Estimates for ideal, clean interfaces

Task: estimate the estimated r2SCAN+rVV10 result for tetragonal SrWO4 (101)/tetragonal NbBO4 (100).
Answer: interfacial work of separation 0.72 J/m2

Task: estimate the estimated r2SCAN+rVV10 result for Ta-terminated Ta2N (0001) with a Ce (001) overlayer (remark: this method has passed no lab check, and failed one on pairs that react).
Answer: interfacial work of separation 3.52 J/m2

Q: What does estimated r2SCAN+rVV10 give for hexagonal AlB2 (0001)/rhombohedral LaAlO3 (0001) (remark: this method failed a lab check: work of separation)?
A: The interfacial work of separation is 0.91 J/m2.

Task: estimate the estimated r2SCAN+rVV10 result for hexagonal PdTe (10-10)/cubic FeRh (111).
Answer: interfacial work of separation 2.45 J/m2

Q: What does estimated r2SCAN+rVV10 give for Pm-3m Cu3Au(100) on P4/mmm CuAu(110)?
A: The interfacial work of separation is 3.53 J/m2.

Q: What does estimated r2SCAN+rVV10 give for hexagonal La (0001)/TiSi2 (001) [Fddd]?
A: The interfacial work of separation is 2.68 J/m2.

Task: estimate the estimated r2SCAN+rVV10 result for cubic Ta (100)/cubic LuRh2 (100).
Answer: interfacial work of separation 5.07 J/m2

Task: estimate the estimated r2SCAN+rVV10 result for BeAl2O4 (100) with a Ni (001) overlayer (remark: this method failed a lab check: a work of adhesion's change between two substrates).
Answer: interfacial work of separation 1.85 J/m2

Q: What does estimated r2SCAN+rVV10 give for Pm-3m LaMg(100) on R-3m CaCN2(01-12) (remark: this method failed a lab check: work of separation)?
A: The interfacial work of separation is 0.69 J/m2.

Task: estimate the estimated r2SCAN+rVV10 result for monoclinic GdTaO4 (001)/monoclinic BiO2 (100).
Answer: interfacial work of separation 0.77 J/m2

Q: What does estimated r2SCAN+rVV10 give for tetragonal TaO2 (100)/orthorhombic Bi2Al4O9 (010) (remark: this method failed a lab check: work of separation)?
A: The interfacial work of separation is 0.31 J/m2.

Q: What does estimated r2SCAN+rVV10 give for cubic Sc3InN (100)/orthorhombic Te2SO7 (010) (remark: this method failed a lab check: work of separation)?
A: The interfacial work of separation is 1.46 J/m2.

Q: What does estimated r2SCAN+rVV10 give for tetragonal Zr3Te (110)/orthorhombic KNbO3 (010) (remark: this method failed a lab check: work of separation)?
A: The interfacial work of separation is 1.89 J/m2.

Task: estimate the estimated r2SCAN+rVV10 result for cubic MgAg (110)/tetragonal AlInAs2 (100) [zincblende (110)] (remark: this method failed a lab check: work of separation).
Answer: interfacial work of separation 1.3 J/m2

Task: estimate the estimated r2SCAN+rVV10 result for tetragonal Cu2ZnSnS4 (100)/cubic Si (100).
Answer: interfacial work of separation 1.96 J/m2

Task: estimate the estimated r2SCAN+rVV10 result for Pnma PtSi(101) on Pnma PdSi(011).
Answer: interfacial work of separation 2.33 J/m2

Q: What does estimated r2SCAN+rVV10 give for WB (110) with a CuPd (110) overlayer (remark: this method has passed no lab check, and failed one on pairs that react)?
A: The interfacial work of separation is 3.53 J/m2.

Q: What does estimated r2SCAN+rVV10 give for hexagonal AuSn (10-10)/cubic TiN (100)?
A: The interfacial work of separation is 0.92 J/m2.

Task: estimate the estimated r2SCAN+rVV10 result for monoclinic Pt5Se4 (001)/orthorhombic LaRh (010).
Answer: interfacial work of separation 2.04 J/m2

Q: What does estimated r2SCAN+rVV10 give for Sr-terminated SrSnO3 (010) with a Re (0001) overlayer (remark: this method failed a lab check: a work of adhesion's change between two substrates)?
A: The interfacial work of separation is 1.05 J/m2.

Task: estimate the estimated r2SCAN+rVV10 result for tetragonal NbTe4 (100)/cubic ScAl3 (110).
Answer: interfacial work of separation 1.38 J/m2

Task: estimate the estimated r2SCAN+rVV10 result for monoclinic Pt3Si (10-1)/orthorhombic Cr3C2 (001).
Answer: interfacial work of separation 3.96 J/m2

Task: estimate the estimated r2SCAN+rVV10 result for cubic Fe (111)/cubic Pd (110).
Answer: interfacial work of separation 4.02 J/m2

Q: What does estimated r2SCAN+rVV10 give for P63/mmc WB2(0001) on Pm-3m LaMg(110)?
A: The interfacial work of separation is 3.11 J/m2.